Estimated by a model fitted to DFT

Task: estimate the ML-predicted r2SCAN+rVV10 result for P6322 BaAl2O4(0001) on R-3 ZnTiO3(0001).
Answer: work of interfacial separation 2.42 J/m²

Q: What does ML-predicted r2SCAN+rVV10 give for Fd-3m LiGa (111) deposited on Cmcm Pd3Te2 (021)?
A: The work of interfacial separation is 1.83 J/m².

Q: What does ML-predicted r2SCAN+rVV10 give for Fm-3m Au (111) deposited on P-3m1 CaCd2As2 (0001) (remark: this method failed a lab check: work of separation)?
A: The work of interfacial separation is 1.27 J/m².

Q: What does ML-predicted r2SCAN+rVV10 give for Pnma YF3 (010) deposited on P2_1/m HfS3 (001)?
A: The work of interfacial separation is 0.26 J/m².

Q: What does ML-predicted r2SCAN+rVV10 give for P-6m2 TaN (10-11) deposited on Fddd RuAl2 (001) (remark: this method failed a lab check: work of separation)?
A: The work of interfacial separation is 3.97 J/m².

Task: estimate the ML-predicted r2SCAN+rVV10 result for Pm-3m ZrIr3(111) on Cmcm ScGe(010).
Answer: work of interfacial separation 3.25 J/m²

Q: What does ML-predicted r2SCAN+rVV10 give for P63mc Ru7B3(0001) on Fm-3m NiSi2(111)?
A: The work of interfacial separation is 4.54 J/m².

Q: What does ML-predicted r2SCAN+rVV10 give for R-3m Bi2Te2Se(0001) on P-3m1 CaCd2As2(0001)?
A: The work of interfacial separation is 0.5 J/m².